Machine-learning estimates, not calculations

{"formula": "o-HfO2", "sg": "Pca21", "case": "Zr substituting for Hf and the W-on-Hf substitution side by side", "xc": "surrogate HSE06", "charge-neutral pair binding energy [eV]": 0}
{"formula": "SiGe, ordered as zinc blende (the real alloy is random)", "case": "P on the Si sublattice and Ta occupying one Ge site side by side", "xc": "estimated HSE06", "charge-conserving binding energy for P_Si(+1) + Ta_Ge(+1) + 2 e⁻ → P_Si–Ta_Ge(0) [eV]": 0.48}